According to ML-r2SCAN and r2SCAN+rVV10, ScCl3 (scandium chloride) (R-3) has a high-frequency relative permittivity of 3.3. At the ML model of a learned potential level, germanium-arsenic-tellurium-selenium glass (25 at.% Ge, 23 at.% As, 4 at.% Te and 48 at.% Se) shows a ρ of 4.3 g/cc. At the ML-HSE06 level, O vacancy in Zn2TiGeO6 (R3) (remark: further charges may be stable) shows a charge-state transition level (0/-) referenced to the VBM of 4.0 eV. At the ML-r2SCAN with HSE06 band edges level, the YGe/α-Ga2O3 (0001) interface (remark: this method failed a lab check) shows a barrier height ΦBn of 0.1 eV.